Task: estimate the ML-r2SCAN+rVV10 result for rock-salt KH.
Answer: average phonon frequency 357 cm^-1